Machine-learning estimates, not calculations

diamond, S on C's site next to Te on C's site | estimated HSE06 | stabilization energy of the pair in S_C(+1) + Te_C(+1) → S_C–Te_C(+2): 0.65 eV
α-quartz SiO2, interstitial Li next to interstitial Li | surrogate HSE06 | binding energy for E_F pinned at the conduction band's bottom: 0.38 eV